Estimates for ideal, clean interfaces

Im-3m Fe(110) on P4132 Mo3Al2C(110) by surrogate r2SCAN+rVV10 => W_sep 4.1 J m-2
trigonal MgBr2(0001)/calcium ferrite-type SrIn2O4(101) by surrogate r2SCAN+rVV10 => W_sep 0.2 J m-2
hexagonal WS2(0001)/tetragonal BaTe3(101) by surrogate r2SCAN+rVV10 => W_sep 0.3 J m-2
Fm-3m TaN(100) on P-3m1 SrMg2As2(0001) by surrogate r2SCAN+rVV10 (remark: this method failed a lab check: work of separation) => W_sep 1.2 J m-2
hexagonal WC(10-11)/hexagonal Tc(0001) by surrogate r2SCAN+rVV10 => W_sep 4.9 J m-2
orthorhombic Bi2S3(100)/trigonal La2O2Se(0001) by surrogate r2SCAN+rVV10 => W_sep 0.5 J m-2
hexagonal TiB2(0001)/tetragonal ZrAl3(101) by surrogate r2SCAN+rVV10 => W_sep 4.6 J m-2
Pt(111) on SnO(001) (litharge structure) by surrogate r2SCAN+rVV10 (remark: this method failed a lab check: a work of adhesion's change between two substrates) => W_sep 2.3 J m-2
Pm-3n Mo3Ga(111) on P-3m1 La2O2S(0001) by surrogate r2SCAN+rVV10 (remark: this method failed a lab check: work of separation) => W_sep 2.5 J m-2
monoclinic Pt3Si(10-1)/cubic InSb(110) by surrogate r2SCAN+rVV10 (remark: this method failed a lab check: work of separation) => W_sep 1.7 J m-2
cubic MgRh2O4(100)/tetragonal AgLaOS(001) by surrogate r2SCAN+rVV10 => W_sep 2.1 J m-2
monoclinic Ta2Te3(20-1)/Chevrel-phase Mo3Te4(01-12) by surrogate r2SCAN+rVV10 => W_sep 0.3 J m-2
Fe(110) bonded to Ti-terminated Ti2SC(0001) (211 MAX type) by surrogate r2SCAN+rVV10 (remark: this method has passed no lab check, and failed one on pairs that react) => W_sep 4.6 J m-2
tetragonal Hf3Te2(001)/orthorhombic CaCl2(010) by surrogate r2SCAN+rVV10 (remark: this method failed a lab check: work of separation) => W_sep 0.2 J m-2
hexagonal Mg(10-10)/SiC(111)B [F-43m] by surrogate r2SCAN+rVV10 (remark: this method failed a lab check: work of separation) => W_sep 2.9 J m-2
P63/mmc CuS(0001) on Im-3m K(100) by surrogate r2SCAN+rVV10 => W_sep 1.5 J m-2
body-centered cubic Mo(111)/cubic InSb(111)A by surrogate r2SCAN+rVV10 (remark: this method failed a lab check: work of separation) => W_sep 2.8 J m-2
cubic LaCd(100)/trigonal CaMg2Bi2(0001) by surrogate r2SCAN+rVV10 (remark: this method failed a lab check: work of separation) => W_sep 1.4 J m-2
tetragonal Pt2Si(112)/hexagonal Pt2Ge(10-11) by surrogate r2SCAN+rVV10 => W_sep 2.8 J m-2
cubic ZrRh3(111)/pyrite-type PdSb2(111) by surrogate r2SCAN+rVV10 => W_sep 3 J m-2
orthorhombic Pt2Ge3(100)/tetragonal Y2Ge2O7(100) by surrogate r2SCAN+rVV10 (remark: this method failed a lab check: work of separation) => W_sep 1.2 J m-2
Pm-3m ErMg(110) on F-43m ZnS(110) by surrogate r2SCAN+rVV10 (remark: this method failed a lab check: work of separation) => W_sep 2.1 J m-2
tetragonal MnGa(001)/cubic ThN(111) by surrogate r2SCAN+rVV10 => W_sep 3.2 J m-2
lorándite TlAsS2(001)/trigonal MgBe2N2(10-11) by surrogate r2SCAN+rVV10 => W_sep 0.5 J m-2